CrRu2B (space group Cmcm, orthorhombic) was studied in ML-DFT-r2SCAN, where its density of states at the Fermi energy equals 0.53 per eV per atom. Ga2Cu12Ge3BW (space group C2/m, monoclinic) was studied in ML-DFT-r2SCAN, where its localized surface plasmon resonance quality factor −ε_1/ε_2 at 633 nm equals 0.4. Rh3Zn4Mg7Y6 (space group Cmmm, orthorhombic) was studied in ML-DFT-r2SCAN, where its longitudinal sound velocity equals 4.5 km s⁻¹. AgGa3Te5 (space group P213) was studied in ML-r²SCAN+rVV10, where its density-of-states mass m_d* for holes equals 1.9 m0. I-42d AgAlS2(101) on C2/m AlNbO4(20-1), fit 3 was studied in ML-r²SCAN+rVV10 with HSE06 band edges, where its E_c(AgAlS2) - E_c(AlNbO4) equals 0.5 eV. Within ML-DFT-r2SCAN, Ca2Nb2O7 (calcium pyroniobate) (space group Cmcm, orthorhombic) (300 K) is found to have a volumetric heat capacity at constant volume of 2.4 MJ/(m³ K). Ru3PdGa4 (space group Pmmm) was studied in ML-DFT-r2SCAN, where its imaginary part of the interband dielectric function at 2 eV equals 15. Mo3Ba4O10 (space group I4/mmm, tetragonal) was studied in ML-r²SCAN+U and HSE06, where its band center of the strongest IR absorption equals 441 cm⁻¹. Within ML-DFT-r2SCAN, BiIn2Mg8 (space group C2/m, monoclinic) is found to have an imaginary part of the interband dielectric function at 1 eV of 63. Within ML-DFT-HSE06, BiHfSe3Br (space group Pnma) is found to have an estimated minimum direct band gap of 2.0 eV. Within ML-r²SCAN+rVV10, Bi4Te5IrPd (space group P-1) is found to have a dip reflectance of 57 %. Within ML-DFT-r2SCAN, Ir3Co2Ni (space group C2/c, monoclinic) is found to have a spin polarization P of the electric current of -2 %.